CoSi$_{2}$ (111)/ML GeS by ML-r2SCAN+rVV10 with HSE06 band edges (remark: this method failed a lab check) => Schottky barrier height for electrons 1.29 eV
Rh (100)/ML ZrSe$_{3}$ by ML-r2SCAN+rVV10 with HSE06 band edges (remark: this method failed a lab check) => Schottky barrier height for electrons 0.20 eV
RhTe$_{2}$/ML SnS by ML-r2SCAN+rVV10 with HSE06 band edges (remark: this method failed a lab check) => Schottky barrier height for electrons 1.53 eV
monolayer PdSe2 on Ru(0001) by ML-r2SCAN+rVV10 with HSE06 band edges (remark: this method failed a lab check) => Schottky barrier height for electrons 1.07 eV
Ru (0001)/ML PtS$_{2}$ by ML-r2SCAN+rVV10 with HSE06 band edges (remark: this method failed a lab check) => Schottky barrier height for electrons 1.26 eV
Tl (10-10)/ML MoSSe (Se side down) by ML-r2SCAN+rVV10 with HSE06 band edges (remark: this method failed a lab check) => Schottky barrier height for electrons 0.49 eV
monolayer HfS2 on Mg(0001) by ML-r2SCAN+rVV10 with HSE06 band edges (remark: this method failed a lab check) => Schottky barrier height for electrons 0.26 eV
monolayer Sb2Te3 on ZrSiTe by ML-r2SCAN+rVV10 with HSE06 band edges (remark: this method failed a lab check) => Schottky barrier height for electrons 0.39 eV
TiN (100)/ML ZrSe$_{2}$ by ML-r2SCAN+rVV10 with HSE06 band edges (remark: this method failed a lab check) => Schottky barrier height for electrons 0.18 eV
Al (111)/ML BiOBr by ML-r2SCAN+rVV10 with HSE06 band edges (remark: this method failed a lab check) => Schottky barrier height for electrons -0.36 eV
AuIn$_{2}$ (111)/ML SnS by ML-r2SCAN+rVV10 with HSE06 band edges (remark: this method failed a lab check) => Schottky barrier height for electrons 0.83 eV
monolayer WS2 on In(101) by ML-r2SCAN+rVV10 with HSE06 band edges (remark: this method failed a lab check) => Schottky barrier height for electrons 0.35 eV
monolayer InSe on NiSi2(110) by ML-r2SCAN+rVV10 with HSE06 band edges (remark: this method failed a lab check) => Schottky barrier height for electrons 0.52 eV
ZrN (100)/ML PtS$_{2}$ by ML-r2SCAN+rVV10 with HSE06 band edges (remark: this method failed a lab check) => Schottky barrier height for electrons 0.90 eV
NbN (100)/ML BiOI by ML-r2SCAN+rVV10 with HSE06 band edges (remark: this method failed a lab check) => Schottky barrier height for electrons -0.77 eV
monolayer GeSe on Ta(110) by ML-r2SCAN+rVV10 with HSE06 band edges (remark: this method failed a lab check) => Schottky barrier height for electrons 1.06 eV
WSi$_{2}$ (110)/ML ZrS$_{2}$ by ML-r2SCAN+rVV10 with HSE06 band edges (remark: this method failed a lab check) => Schottky barrier height for electrons 0.38 eV
Pb (111)/ML WSi$_{2}$N$_{4}$ by ML-r2SCAN+rVV10 with HSE06 band edges (remark: this method failed a lab check) => Schottky barrier height for electrons 0.64 eV
monolayer MoSSe (S side down) on TiS2 by ML-r2SCAN+rVV10 with HSE06 band edges (remark: this method failed a lab check) => Schottky barrier height for electrons 1.40 eV
Pt (111)/ML ZrNCl by ML-r2SCAN+rVV10 with HSE06 band edges (remark: this method failed a lab check) => Schottky barrier height for electrons 0.64 eV
NbN (100)/ML GeS by ML-r2SCAN+rVV10 with HSE06 band edges (remark: this method failed a lab check) => Schottky barrier height for electrons 0.57 eV
Rh (110)/ML SnO by ML-r2SCAN+rVV10 with HSE06 band edges (remark: this method failed a lab check) => Schottky barrier height for electrons 2.12 eV
MoSi$_{2}$ (110)/ML HfSe$_{2}$ by ML-r2SCAN+rVV10 with HSE06 band edges (remark: this method failed a lab check) => Schottky barrier height for electrons 0.22 eV
Sn (100)/ML ZrSe$_{3}$ by ML-r2SCAN+rVV10 with HSE06 band edges (remark: this method failed a lab check) => Schottky barrier height for electrons 0.41 eV
monolayer SnSe on TiN(110) by ML-r2SCAN+rVV10 with HSE06 band edges (remark: this method failed a lab check) => Schottky barrier height for electrons 0.80 eV
Ni (100)/ML PdSe$_{2}$ by ML-r2SCAN+rVV10 with HSE06 band edges (remark: this method failed a lab check) => Schottky barrier height for electrons 1.03 eV
Sb (0001)/ML α-In$_{2}$Se$_{3}$ (octahedral In down) by ML-r2SCAN+rVV10 with HSE06 band edges (remark: this method failed a lab check) => Schottky barrier height for electrons -0.39 eV
Nb$_{2}$CS$_{2}$/ML SnO by ML-r2SCAN+rVV10 with HSE06 band edges (remark: this method failed a lab check) => Schottky barrier height for electrons 3.14 eV
HfSiS/ML WSSe (S side down) by ML-r2SCAN+rVV10 with HSE06 band edges (remark: this method failed a lab check) => Schottky barrier height for electrons 0.79 eV
monolayer h-BN on Nb(110) by ML-r2SCAN+rVV10 with HSE06 band edges (remark: this method failed a lab check) => Schottky barrier height for electrons 1.95 eV
Rh (110)/ML GaS by ML-r2SCAN+rVV10 with HSE06 band edges (remark: this method failed a lab check) => Schottky barrier height for electrons 0.97 eV
Tl (10-10)/ML WSSe (Se side down) by ML-r2SCAN+rVV10 with HSE06 band edges (remark: this method failed a lab check) => Schottky barrier height for electrons 0.59 eV